Estimated by a model fitted to DFT

With ML-predicted r2SCAN+rVV10, we obtain for F-43m DyNiSb(110) on P-3m1 MgCl2(0001) an interfacial work of separation of 0.4 J m-2.
Calculations on the Ir(001)/MoSi2(001) (molybdenum disilicide structure) interface with ML-predicted r2SCAN+rVV10 (remark: this method has passed no lab check, and failed one on pairs that react) yield an interfacial work of separation of 5.4 J m-2.
With ML-predicted r2SCAN+rVV10, we obtain for hexagonal TiB2(10-12)/tetragonal FeNi(101) an interfacial work of separation of 4.4 J m-2.
With ML-predicted r2SCAN+rVV10, we obtain for cubic Co2MnSi(110)/trigonal Ta2C(0001) an interfacial work of separation of 4.9 J m-2.
Calculations on monoclinic CuNbO3(110)/orthorhombic AlInN2(010) [wurtzite (10-10)] with ML-predicted r2SCAN+rVV10 yield an interfacial work of separation of 1.5 J m-2.
With ML-predicted r2SCAN+rVV10, we obtain for Pnnm CuSe2(010) on I4/mcm Fe2B(001) an interfacial work of separation of 2.6 J m-2.
Calculations on Im-3m Nb(110) on P63/mmc Sr(0001) with ML-predicted r2SCAN+rVV10 yield an interfacial work of separation of 1.8 J m-2.
Calculations on cubic BeS(100)/MoSi2-type OsAl2(001) with ML-predicted r2SCAN+rVV10 yield an interfacial work of separation of 1.4 J m-2.
Calculations on orthorhombic NaAlF4(010)/rhombohedral LaAlO3(01-12) with ML-predicted r2SCAN+rVV10 yield an interfacial work of separation of 0.9 J m-2.
Calculations on rhombohedral RbLaS2(10-11)/orthorhombic SnS(100) with ML-predicted r2SCAN+rVV10 yield an interfacial work of separation of 0.3 J m-2.
With ML-predicted r2SCAN+rVV10, we obtain for cubic Ca(111)/face-centered cubic Pt(100) an interfacial work of separation of 4.1 J m-2.
With ML-predicted r2SCAN+rVV10, we obtain for P63/mmc Ti2AlC(0001) on Fm-3m VH2(110) an interfacial work of separation of 3.8 J m-2.
With ML-predicted r2SCAN+rVV10, we obtain for P6/mmm LaCu2(10-11) on P63mc CdBr2(0001) [4H polytype] (remark: this method failed a lab check: work of separation) an interfacial work of separation of 0.5 J m-2.
Calculations on orthorhombic BaPd(010)/tetragonal Nb21S8(110) with ML-predicted r2SCAN+rVV10 yield an interfacial work of separation of 1.8 J m-2.
Calculations on Cmcm Pd3S(001) on Pm-3m CoAl(110) with ML-predicted r2SCAN+rVV10 yield an interfacial work of separation of 2.7 J m-2.
Calculations on trigonal Ta2C(0001)/D0a Cu3Al(001) with ML-predicted r2SCAN+rVV10 yield an interfacial work of separation of 4.2 J m-2.
With ML-predicted r2SCAN+rVV10, we obtain for cubic LaNi2(111)/CsCl-type YAg(111) an interfacial work of separation of 2.6 J m-2.
With ML-predicted r2SCAN+rVV10, we obtain for orthorhombic Y3Ge5(010)/β-Ta2N(10-10) an interfacial work of separation of 3.1 J m-2.
Calculations on tetragonal SrO2(001)/cubic C(110) with ML-predicted r2SCAN+rVV10 yield an interfacial work of separation of 0.5 J m-2.
With ML-predicted r2SCAN+rVV10, we obtain for orthorhombic MgSiN2(010)/orthorhombic MgTi2O5(110) an interfacial work of separation of 2.2 J m-2.
Calculations on fcc Cu(111)/cubic TiPtSn(110) with ML-predicted r2SCAN+rVV10 (remark: this method failed a lab check: work of separation) yield an interfacial work of separation of 3 J m-2.
With ML-predicted r2SCAN+rVV10, we obtain for Fm-3m Au(110) on Pm-3m BaSnO3(100) (remark: this method failed a lab check: work of separation) an interfacial work of separation of 1.2 J m-2.
Calculations on hexagonal Zr(10-11)/stannite-type Cu2CdSnTe4(001) with ML-predicted r2SCAN+rVV10 (remark: this method failed a lab check: work of separation) yield an interfacial work of separation of 2.5 J m-2.
With ML-predicted r2SCAN+rVV10, we obtain for cubic KCl(100)/B3 AlSb(110) an interfacial work of separation of 0.2 J m-2.
With ML-predicted r2SCAN+rVV10, we obtain for orthorhombic CaSO4(001)/monoclinic Nb2O5(001) an interfacial work of separation of 0.6 J m-2.
With ML-predicted r2SCAN+rVV10, we obtain for Cmcm La3TaO7(110) on R-3m RbErO2(10-14) an interfacial work of separation of 1.3 J m-2.
With ML-predicted r2SCAN+rVV10, we obtain for rhombohedral Sb2Te2Se(0001)/tetragonal BaCu2O2(100) an interfacial work of separation of 0.6 J m-2.
With ML-predicted r2SCAN+rVV10, we obtain for tetragonal TiSb2(101)/body-centered cubic K(110) an interfacial work of separation of 1 J m-2.
With ML-predicted r2SCAN+rVV10, we obtain for rutile-type RuO2(110)/orthorhombic Ag3Sn(001) an interfacial work of separation of 1.5 J m-2.
Calculations on orthorhombic PdGe(101)/tetragonal SrAu2O4(112) with ML-predicted r2SCAN+rVV10 (remark: this method failed a lab check: work of separation) yield an interfacial work of separation of 2.7 J m-2.
With ML-predicted r2SCAN+rVV10, we obtain for tetragonal Cu2ZnGeS4(110)/cubic RbCl(110) an interfacial work of separation of 0.4 J m-2.
With ML-predicted r2SCAN+rVV10, we obtain for α-Ti3SiC2(0001)/body-centered cubic Na(111) an interfacial work of separation of 1.4 J m-2.